compound	symmetry	case	functional	ionization potential [eV]
ScGeSbO6	No. 102	(100) slab, from the bulk band edges	ML-r²SCAN	8.36